Surrogate-model predictions

monoclinic HfO2 in P21/c, single Mn atom replacing Hf immediately neighbouring the N_i defect / estimated HSE06 (remark: shallow levels aren't counted) / E(-2/-3) − E_VBM: 3.53 eV
alpha-SnO in P4/nmm, nearest-neighbor pair of a F interstitial and substitutional Al on the Sn sublattice / ML-estimated HSE06 / pair binding energy (Al_Sn(0) + F_i(-1) → Al_Sn–F_i(-1)): 0.34 eV